Estimates for ideal, clean interfaces

La2BiO2(103) [I4/mmm] on top of holmium monosulfide (100) [Fm-3m] | ML-estimated r²SCAN+rVV10 | work of separation 1.33 J m-2
Fm-3m K2Se(110) on C2/c Y2MoO6(010) | ML-estimated r²SCAN+rVV10 | work of separation 0.72 J m-2
ruthenium(0001)/tellurium dioxide (101) | ML-estimated r²SCAN+rVV10 (remark: this method failed a lab check: a work of adhesion's change between two substrates) | work of separation 1.39 J m-2
P-3m1 SrMg2As2(0001) on P21/m HfSe3(001) | ML-estimated r²SCAN+rVV10 | work of separation 0.63 J m-2
nickel germanide (101) [Pnma] on top of thallium bismuth sulfide (0001) [R-3m] | ML-estimated r²SCAN+rVV10 (remark: this method failed a lab check: work of separation) | work of separation 0.63 J m-2
Pm-3n Nb3Sn(100) on R-3m KLaO2(10-14) | ML-estimated r²SCAN+rVV10 (remark: this method failed a lab check: work of separation) | work of separation 1.43 J m-2
TiAl(101) on Cu2O(111) (cuprite structure) | ML-estimated r²SCAN+rVV10 (remark: this method failed a lab check: a work of adhesion's change between two substrates) | work of separation 3.06 J m-2
silver(111) [Fm-3m] on top of barium hydride (100) [Pnma] | ML-estimated r²SCAN+rVV10 (remark: this method failed a lab check: work of separation) | work of separation 1.03 J m-2